| crystal | space group | system | theory | remark | result |
|---|---|---|---|---|---|
| BaSr5Zr6(BO3)12 | C2 | - | ML-r²SCAN | - | E<sub>form</sub> -3.18 eV/atom |
| Mg3 O6 Te1 | R-3, no. 148 | Al dopant on a Mg site (Al<sub>Mg</sub>) | ML-HSE | further charges may be stable | (+/0) thermodynamic transition level above the valence band edge 4.49 eV |
| F5 Li1 Pd1 | C2/c, no. 15 | - | ML-r²SCAN | - | effective mass of electrons 2.13 m_0 |
| As1 Ca1 N1 Sr2 | P4/mmm, no. 123 | missing N atom (V<sub>N</sub>) | ML-r²SCAN with HSE06 band edges | further charges may be stable | (+/0) thermodynamic transition level above the valence band edge 1.11 eV |
| Al3 Ba2 Ga1 In4(112) surface | P-4m2, no. 115 | - | ML-r²SCAN | - | E<sub>surf</sub> 0.62 J m-2 |
| Ta(110) on TaSi2(0001) (C40 structure) | - | - | ML-r²SCAN+rVV10 | this method failed a lab check | work of separation W<sub>sep</sub> 5.13 J m-2 |
| Cu2 O6 Sb1 Sc1 | R3, no. 146 | at 300 K | ML-r²SCAN+U | - | isotope-pure lattice thermal conductivity (LTC) 7.4 W/m·K |
| interface between VPd<sub>3</sub> and In<sub>2</sub>AsP (001) | - | - | ML-r²SCAN with HSE06 band edges | this method failed a lab check | n-type barrier height 0.04 eV |
| In2 P4 Sr3 | Pnnm, no. 58 | Li dopant on a Sr site (Li<sub>Sr</sub>) | ML-HSE | further charges may be stable | (0/-) thermodynamic transition level above the valence band edge 0.02 eV |
| interface between Mg<sub>2</sub>Er and GaSb (110) | - | - | ML-r²SCAN | - | interfacial energy γ -0.72 J m-2 |
| Ru2InGe | Fm-3m | (110) surface | ML-r²SCAN | - | workfunction 4.61 eV |
| 2L-LuAsSe<sub>3</sub> | - | - | ML-r²SCAN+rVV10 | this method failed a lab check | ideal work of separation 0.285 J m-2 |
| Na2YO2F | P-3m1 | - | ML-HSE | - | estimated band-gap energy 5.72 eV |
| B1 Co1 Fe1 O12 P3 | P2<sub>1</sub>3, no. 198 | - | ML-r²SCAN+U | - | E<sub>form</sub> -2.25 eV/atom |
| film of Ba<sub>2</sub>ZnN<sub>2</sub> (001) on MgMoN<sub>2</sub> (10-10), fit 4 | - | - | ML-r²SCAN+rVV10 | this method failed a lab check | work of separation W<sub>sep</sub> 1.27 J m-2 |
| glassy MgGeON (28.7 at.% Mg, 17.6 at.% Ge, 33.3 at.% O and 20.4 at.% N) | - | - | ML-r²SCAN with HSE06's shift | a learned potential made the glass; this method failed a lab check | estimated Tauc optical gap 3.38 eV |